Estimates for ideal, clean interfaces

When a La (001)/LaAlO3 (10−10) stack is calculated with ML-r2SCAN+rVV10 (remark: this method failed a lab check: a work of adhesion's change between two substrates), the separation work is 1.31 J m-2.
We ran ML-r2SCAN+rVV10 on tetragonal Ta2Ni (110) on fcc Rh (100) and found that its ideal work of separation (W_sep) is 6.22 J m-2.
We ran ML-r2SCAN+rVV10 on cubic CaS (100) on orthorhombic Sr3Sn2O7 (100) and found that its ideal work of separation (W_sep) is 1.5 J m-2.
We ran ML-r2SCAN+rVV10 on hcp Os (10-10) on orthorhombic Pd3Te2 (110) and found that its ideal work of separation (W_sep) is 3.25 J m-2.
When tetragonal TeO2 (100) on hexagonal AlN (10-10) is calculated with ML-r2SCAN+rVV10, the ideal work of separation (W_sep) is 1.94 J m-2.
We ran ML-r2SCAN+rVV10 on hexagonal Hf2S (0001) on cubic TiRu (110) and found that its ideal work of separation (W_sep) is 4.38 J m-2.
When trigonal Ta2C (0001) on chalcopyrite AgAlTe2 (103) is calculated with ML-r2SCAN+rVV10 (remark: this method failed a lab check: work of separation), the ideal work of separation (W_sep) is 2.44 J m-2.
When orthorhombic Sr3P4 (010) on monoclinic GdNbO4 (010) is calculated with ML-r2SCAN+rVV10, the ideal work of separation (W_sep) is 0.9 J m-2.